Compound & Symmetry & System & Method & Remark & Result \\
\hline
glassy Ba36Sb8Se36Te20 & - & - & ML-DFT-r2SCAN & a learned potential made the glass & static dielectric constant 19.3 \\
La3BiO3 & C2/m & (50-1) surface plane & ML-DFT-r2SCAN & - & ionization energy 2.90 eV \\
amorphous Ge18Si15Sb8S45Te14 & - & - & ML-DFT-HSE06 & a learned potential made the glass & predicted gap without tail states 2.21 eV \\
La2ScCrS6 & P2_1/c & - & ML-DFT-r2SCAN & - & electron effective mass 1.11 electron masses \\
Fm-3m Mg2Sn(111) on Pmc21 AlGaN2(100) [wurtzite (11-20)] & - & - & ML-r2SCAN+rVV10 with HSE06 band edges & - & valence offset (film less substrate) 2.61 eV \\
junction between AlP0.5625As0.4375 and Mg0.9375Hg0.0625S, strained to GaAs (001) & - & - & ML-HSE06+SOC & this method failed a lab check & electron barrier from the first layer into the second 0.13 eV \\
amorphous Al63La22Zr15 oxynitride with 63% N & - & - & ML-r2SCAN+rVV10 & a learned potential made the glass & density 4.47 g/cm³ \\
W2Hg2O & P-3m1 & (01-14) surface plane & ML-DFT-r2SCAN & - & surface energy 0.95 J/m² \\
Al2SeS & C2/m & (11-2) surface, from the bulk band edges & ML-DFT-HSE06 & - & ionization energy 5.84 eV \\
Sc2Si2S7 & P2_1/c & Sc-site vanadium & ML-DFT-HSE06 & further charges may be stable & transition level above valence band (0/-1) 1.86 eV \\
lapieite (CuNiSbS3) & - & Cu-site Ga (GaCu) & ML-r2SCAN+rVV10 with HSE06 band edges & further charges may be stable & transition level above valence band (+1/0) 1.08 eV \\
Nb12GaGe2P3C6 & P-3m1 & (10-12) surface plane & ML-DFT-r2SCAN & - & surface energy 1.99 J/m² \\